Machine-learning estimates, not calculations

According to ML-r2SCAN+rVV10, the Fm-3m Pt(100)/Pm-3m LaMg(110) interface has a W_sep of 4.8 J/m2.